# Properties predicted by machine learning for real and hypothetical materials (not simulated directly)

ML-r2SCAN+rVV10 gives Pt(111) on a Cu3TaS4(110) substrate (remark: this method failed a lab check) a W_sep of 1.68 J/m².

ML-r2SCAN+rVV10 predicts that BaSiN2(010) on a BAs(110) substrate (remark: this method failed a lab check) has a W_sep of 0.55 J/m².

ML-r2SCAN+rVV10 predicts that V2O5(001) on a MgB9N(10-11) substrate, fit 2 (remark: this method failed a lab check) has a W_sep of 2.32 J/m².

ML-r2SCAN+rVV10 gives Zr2Si(101) on a BaSnO3(100) substrate, fit 2 (remark: this method failed a lab check) a W_sep of 3.38 J/m².